ML-r²SCAN+rVV10 predicts that amorphous HfO2–La2O3–SiO2 (89.9 mol% HfO2, 5.8 mol% La2O3, 4.2 mol% SiO2) (remark: a learned potential made the glass) has a Young's modulus (Y) of 136 GPa.
ML-HSE06 gives Ce6NbRb9S20Sn3 (No. 129) a predicted band-gap energy of 0.97 eV.
ML-r2SCAN predicts that CCaCo2P (No. 99) has an unscreened plasma frequency of 3.62 eV.
ML-r2SCAN predicts that La2Zn6Ge3 (lanthanum zinc germanide) (No. 189) has an average linear thermal expansion coefficient at 300 K of 16.2 ppm/°C.
an ML model of a dielectric-dependent hybrid with spin–orbit coupling gives a β-AlGaO3/β-In0.5Al1.5O3 heterostructure on β-Al0.75Ga1.25O3(001) (remark: this method failed a lab check) a hole barrier from β-AlGaO3 into β-Al1.5In0.5O3 of 0.05 eV.
ML-r²SCAN with HSE06 band edges predicts that N_i in Co2TaN3 (cobalt tantalum nitride) (No. 36) (remark: further charges may be stable) has a trap level Et − Ev (0/-) of 1.40 eV.
ML-r2SCAN gives AlSi2ON3 (P21/m) an effective mass of electrons of 0.45 m₀.
ML-r²SCAN+rVV10 predicts that Ca3Ge2Na12Se18Si4 (No. 5) has a mh of 4.3 m₀.
an ML model of the study of adsorption in HSE06 (starting from r²SCAN's structures) gives the (0001) surface of La4Ta2Co4Se8I3 (P63/mmc) a H2O adsorption energy (HSE06) of -0.42 eV.
ML-r2SCAN gives B2C3Hf2Ta2 (No. 164) a bulk modulus of 289 GPa.
ML-r2SCAN gives intermetallic LaIrGa4 (No. 63) an E_f of -0.67 eV/atom.
ML-HSE06 with spin–orbit coupling gives Mg0.3125Zn0.6875S/MgSe on In0.25Al0.75As(001) (remark: this method failed a lab check) an electron barrier from Mg0.3125Zn0.6875S into MgSe of 0.27 eV.